crystal  theory  remark  formation energy per atom [eV per atom]
glassy TiTaLuOx (Ti:Ta:Lu = 59:27:14)  ML-r2SCAN+rVV10  a learned potential made the glass  -3.29